| crystal | space group | system | method | result |
|---|---|---|---|---|
| Ca2BiInO6 | R3 | - | ML-DFT-r2SCAN | electron effective mass m* 0.45 m_e |
| ordered AlAs0.5P0.5 | I-42d, No. 122 | temperature: 300 | ML-DFT-r2SCAN | average LTC at 300 K excluding isotope scattering, from r2SCAN Boltzmann transport calculations 54 W/mK |